- MgZnFe2Ti2(AsO4)6 (space group R3): ML-r²SCAN+U bulk modulus 109 GPa